Estimated by a model fitted to DFT

| Crystal | Symmetry | System | Functional | Result |
|---|---|---|---|---|
| 4H-silicon carbide | - | Fe in an interstitial position next to a C-site vacancy | ML-predicted HSE06 | binding energy (positive if they attract) (Fermi level at mid-gap) 2.19 eV |
| silicon (Si) | - | Cu in an interstitial position next to P on a lattice site | ML-predicted HSE06 | binding energy (positive if they attract) (P_Si(+1) + Cu_i(0) → P_Si–Cu_i(+1)) 0.05 eV |
| cubic boron arsenide | F-43m | B-site vacancy next to N replacing As | ML-estimated HSE06 | binding energy (positive if they attract) (between neutral defects) 0.79 eV |
| cuprite cuprous oxide | - | Cu-site vacancy next to Hf replacing Cu | ML-predicted HSE06 | binding energy (positive if they attract) (Fermi level at the valence band's top) 0.65 eV |
| bulk 2H-tungsten diselenide | - | interstitial Be (Be_i) diffusion, q = 0 | estimated HSE06 | migration barrier 1.08 eV |
| alpha-alumina | R-3c | Li replacing Al next to Hf replacing Al | estimated HSE06 | binding energy (positive if they attract) (Hf_Al(0) + Li_Al(-2) → Hf_Al–Li_Al(-2)) 0.38 eV |
| disilicon dinitride oxide (Si2N2O) | Cmc21 | Ta replacing Si next to Ga replacing N | estimated HSE06 | binding energy (positive if they attract) (Ga_N(+2) + Ta_Si(+1) → Ga_N–Ta_Si(+3)) -0.18 eV |
| ordered Hf0.5Zr0.5O2 | Pc | zirconium–hafnium divacancy, ordered arrangement of the alloy atoms | ML-HSE06 | binding energy (positive if they attract) (between neutral defects) 1.33 eV |
| gallium antimonide (GaSb) | - | interstitial Ru (Ru_i) diffusion, q = 0 | ML-r2SCAN | migration barrier 0.81 eV |
| low quartz (silica) | - | Ga replacing O next to C replacing O | surrogate HSE06 | binding energy (positive if they attract) (between neutral defects) 3.29 eV |
| ceria (CeO2) | Fm-3m | F in an interstitial position next to Mg replacing Ce | ML-estimated HSE06 | binding energy (positive if they attract) (Mg_Ce(-2) + F_i(-1) → Mg_Ce–F_i(-3)) 0.29 eV |
| indium phosphide (InP) | - | diffusion of In-site Sr via In vacancies, q = -4 | ML-estimated HSE06 | migration barrier 2.05 eV |